Wherever a method is named below, the value is a machine-learned estimate of what it would give, not a calculation or measurement. Some random noise has been added.

Using estimated HSE06, we find that the defect binding energy (pair and separate parts all uncharged, positive means bound) for the Pt-on-Sn substitution with a single Cd atom replacing Sn as its nearest neighbour in SnO2 (P42/mnm) is 0.8 eV.
What does estimated HSE06 give for the pairwise binding energy of the Ni interstitial and the Co_i defect in adjacent positions in the zinc-blende AlAs lattice (remark: all defects neutral)? 1.0 eV.
For a system consisting of a defect pair in zinc-blende BAs with substitutional Bi on the B site next to interstitial Al, the estimated HSE06 binding energy (drop in energy from two distant neutral defects to one neutral pair) is -0.38 eV.
We report the estimated HSE06 pair binding energy (energy of the isolated neutral defects minus that of the neutral pair) for a defect pair in monolayer MoTe2 with the Te monovacancy next to Pt occupying one Te site as 1.0 eV.
